Calculated results with some random noise added

{"compound": "θ-aluminium oxide", "space_group": "C2/m, no. 12", "system": "vacancy-mediated sulfur diffusion on the oxygen sublattice, 2+ charge state", "method": "approximate HSE06", "migration energy (Em) parallel to [0 1 0] [eV]": 2.06}
{"compound": "h-BN", "space_group": "P63/mmc", "system": "Mg on B's site next to a vacancy of B", "method": "approximate HSE06", "remark": "Mg_B–v_B(-2) may not be converged; Mg_B–v_B can rearrange into a lower defect; v_B can rearrange into a lower defect", "association energy (Mg_B′ + V_B′ ⇌ (Mg_B–V_B)′′, energy released on pairing) [eV]": 1.88}
{"compound": "β-trisilicon tetranitride", "system": "vacancy-hydrogen pair (V_N–H_i)", "method": "approximate HSE06", "association energy (V_N• + H_i• ⇌ (V_N–H_i)••, energy released on pairing) [eV]": 0.17}
{"compound": "monoclinic hafnium dioxide", "space_group": "P2_1/c, no. 14", "system": "titanium-hydrogen pair (Ti_Hf–H_i)", "method": "approximate HSE06", "association energy (Ti_Hf× + H_i• ⇌ (Ti_Hf–H_i)•, energy released on pairing) [eV]": 0.11}
{"compound": "3C-gallium(III) phosphide", "system": "oxygen-oxygen pair (O_P–O_P)", "method": "approximate HSE06", "remark": "the host may rearrange around O_P–O_P(0)", "association energy (neutral pair from neutral constituents, energy released on pairing) [eV]": 1.36}
{"compound": "ZnO", "space_group": "P63mc", "system": "F migration by the vacancy mechanism, wurtzite, on O's site, paired with a vacancy of O, charge +1", "method": "approximate r2SCAN", "migration barrier in the (0 0 1) plane [eV]": 2.4}
{"compound": "wurtzite AlN", "space_group": "P63mc", "system": "Ga on Al's site next to interstitial N", "method": "approximate HSE06", "(0/−) level relative to the valence band maximum [eV]": 2.55}
{"compound": "cuprite dicopper oxide", "space_group": "Pn-3m, no. 224", "system": "interstitial iron diffusion, 1+ charge state, unpaired electrons: 3", "method": "approximate r2SCAN", "remark": "The search reached its limit of time before it had tried every likely hop, so a lower path is likelier than usual; The lowest form's or the saddle's largest moves, in the smaller cell and then in HSE06, add up to over 0.8 Å, so HSE06's value is less sure", "3D migration barrier [eV]": 0.68}